Surrogate-model predictions (not simulated directly):

Q: What does ML-GGA-PBEsol give for PaSn (Fm-3m)?
A: The predicted band gap is 0.00 eV.

Q: What does ML-r²SCAN give for non-crystalline (In<sub>2</sub>O<sub>3</sub>)<sub>0.391</sub>(GeO<sub>2</sub>)<sub>0.507</sub>(Al<sub>2</sub>O<sub>3</sub>)<sub>0.058</sub>(ZnO)<sub>0.043</sub> (remark: a learned potential made the glass)?
A: The static dielectric constant is 12.7.